ScSn (space group Cmcm) by ML-DFT-r2SCAN -> Debye temperature Θ_D based on the mean phonon frequency ⟨ω⟩ 286 K